formula	symmetry	theory	energy of formation [eV per atom]
BeAlGa₂Co₂Ir₂	#123	ML-r2SCAN	-0.49
Bi₁₆Pb₃Si₉O₄₇(O₂)	#1	ML-HSE06	-1.69
Tl₆Ni₅Sn₈RuPt₁₂	#12	ML-r2SCAN	-0.28
YVNi₁₂Pt₈ intermetallic	#12	ML-r2SCAN	-0.25
nickel zinc boride Ni₅Zn₃B₂	#127	ML-r2SCAN	-0.25
LiPtBi intermetallic	#216	ML-r2SCAN	-0.46
magnesium zirconium oxide MgZr₁₄O₂₅	#15	ML-r2SCAN+U	-3.53
Ga₂Mo₃ intermetallic	#123	ML-r2SCAN	-0.04
YNi₂Sn intermetallic	#194	ML-r2SCAN	-0.51
CaZr₂SiPbO₈	#186	ML-r2SCANh	-3.13
Cs₂Ba₁₅Sr₂₁SiO₃₉	#74	ML-r2SCAN	-2.79
Cs4Cd7HgTe10	P21/m	ML-r2SCAN+rVV10	-0.76